Rough figures, taken from calculations and perturbed at random

- α-Al2O3 (R-3c), C at a site normally held by O immediately neighbouring a single Cu interstitial: approximate HSE06 (remark: the host may rearrange around C_O–Cu_i(+3); a level of C_O–Cu_i may be missing) +3/+1 thermodynamic level (from VBM) 2.53 eV